Approximate values from a learned model for materials that may not exist.

Ag2CdSiSe2S2 [C2], Al on Si's site; an ML model of the study of a defect (r²SCAN, against HSE06's band edges) (remark: further charges may be stable); energy of formation of the defect with the Fermi energy at the gap centre, in the growth limit that favours it 0.26 eV
HoNi4Ga [C2/m]; ML-r²SCAN; bare plasma frequency ωpl 3.75 eV
TiSe2–single-layer MoS2 interface; ML-r²SCAN+rVV10 with HSE06 band edges (remark: this method failed a lab check); n-type barrier height 1.24 eV
CaO2(001) (I4/mmm) deposited on TiNiSn(110) (F-43m), fit 2; ML-r²SCAN+rVV10 with HSE06 band edges; hole barrier from CaO2 into TiNiSn -1.24 eV
Mo3Ni2Ge4 [P-62m]; ML-r²SCAN; shear modulus G 84 GPa
amorphous Tm0.7B0.3O1.5 on GaN; ML-r²SCAN with hybrid band edges (remark: a learned potential made the glass; this method failed a lab check; 4f levels left out); electron tunneling barrier 2.21 eV
Y8S9O3 [Pnma]; ML-r²SCAN; shear modulus G 42.9 GPa
LiTlZnS2 [I-4m2]; ML-r²SCAN+rVV10; estimated E_gap 1.99 eV
zinc-selenium glass (21 at.% Zn and 79 at.% Se); ML-r²SCAN with HSE06's shift (remark: a learned potential made the glass; this method failed a lab check); estimated Tauc gap 1.41 eV
Nb3Se4 [P63/m]; ML-r²SCAN; shear modulus G 45.9 GPa
Ta2Ni5ZnCr2 [P4/mbm]; ML-r²SCAN; formation enthalpy -0.15 eV/atom
MgMoN2 [P63/mmc], Al on Mg's site; ML-r²SCAN with HSE06 band edges (remark: further charges may be stable); donor level (+/0) above Ev 1.13 eV
PbAmI4 [C2/m]; ML-HSE; estimated E_gap 1.76 eV
Cu2BeSiSe2S2 [Fmm2]; ML-r²SCAN; shear modulus G 42.3 GPa
BaAg2Si2 [I4/mmm], (103) facet; ML-r²SCAN; E_vac − EF 3.38 eV
Ti4O3F9 [C2]; ML-r²SCAN+U; average electron effective mass 2.8 mₑ
Zn2GaO2N [Cmc21], substitutional chlorine on the oxygen site (Cl_O); ML-r²SCAN with HSE06 band edges (remark: further charges may be stable); donor level (+/0) above Ev 2.61 eV
LaNbO4 [Pmmm], temperature: 300; ML-r²SCAN; isotope-pure κph at T = 300 K, averaged over directions (BTE, r2SCAN) 3.7 W m⁻¹ K⁻¹
K6Sc2InCl13 [Aem2]; ML-r²SCAN+rVV10; effective mass of holes 6.0 mₑ
V3WMn2 [P4/mmm], (111) facet; ML-DFT-LDA; E_vac − EF 4.49 eV
Ca3Ir3Zn [Cmcm]; ML-r²SCAN; shear modulus G 37.0 GPa
TiTe2–single-layer BiOCl interface; ML-r²SCAN+rVV10; ideal work of separation (unrelaxed) 0.22 J/m²
Al2O3 with a Ga3Y overlayer; ML-r²SCAN (remark: a learned potential made the glass; this method failed a lab check); effective work function of the metal on the dielectric 3.62 eV
BaRh2Se4 [Fd-3m], temperature: 300; ML-r²SCAN+rVV10; isotope-pure κph at T = 300 K, averaged over directions (BTE, r2SCAN) 3.4 W m⁻¹ K⁻¹